These calculated values have been blurred a little, so none is exact

Task: estimate the approximate HSE06 result for a B vacancy next to Si substituting for B in h-boron nitride (remark: Si_B–v_B(-3) may not be converged).
Answer: (-3/-2) level relative to the valence band maximum 5.43 eV

Q: What does approximate HSE06 give for an Al vacancy next to Ca substituting for Al in alpha-aluminium oxide (remark: Ca_Al–v_Al can rearrange into a lower defect)?
A: The (-3/-2) level relative to the valence band maximum is 2.11 eV.